Rough figures, taken from calculations and perturbed at random

{"compound": "HfO2", "space_group": "Pca21", "system": "single Sr atom replacing Hf and N on the O sublattice on neighbouring sites", "method": "approximate HSE06", "+2/+1 level below the conduction band minimum [eV]": 4.76}